Estimated by a model fitted to DFT

Within ML-HSE06, a nearest-neighbor pair of a K interstitial and P at a Si site in zinc-blende SiGe [F-43m] (an ordered alloy) (remark: shallow levels aren't counted) is found to have a ε(+2/0) − E_V of 0.84 eV. H at an interstitial site directly beside Co at an interstitial site in rutile TiO2 [P42/mnm] was studied in estimated HSE06 (remark: shallow levels aren't counted), where its thermodynamic charge transition level (+2/+1) from the valence band equals 3.1 eV. Re substituting for Zn paired with substitutional Ti on the Zn sublattice in ZnTe [F-43m] was studied in surrogate HSE06 (remark: shallow levels aren't counted), where its ε(+3/+2) − E_V equals 0.08 eV. Within ML-HSE06, a complex of Lu on the Ga site and Ni substituting for In in In0.5Ga0.5As, with In and Ga in alternate (001) planes (the real alloy is mostly random) (remark: shallow levels aren't counted) is found to have a ε(0/-1) referenced to the valence band edge of 0.14 eV. Sr at a Ga site paired with a Cu atom at an interstitial site in β-Ga2O3 was studied in ML-estimated HSE06 (remark: shallow levels aren't counted), where its thermodynamic +1/0 level above the valence band equals 2.28 eV. Within ML-HSE06, the Na_i defect next to the As_Si substitutional defect in low quartz (SiO2) (remark: shallow levels aren't counted) is found to have a transition level above valence band (0/-2) of 7.19 eV. Within estimated HSE06, silver at an indium site paired with iodine in place of one oxygen atom in crystalline InGaZnO4, with Ga and Zn ordered in rows (remark: shallow levels aren't counted) is found to have a thermodynamic charge transition level (+4/+3) from the valence band of 0.07 eV. Within surrogate HSE06, a sodium atom occupying a tin site next to a tin atom at an interstitial site in rutile SnO2 (remark: shallow levels aren't counted) is found to have a +3/+2 ionization level above the VBM of 0.62 eV.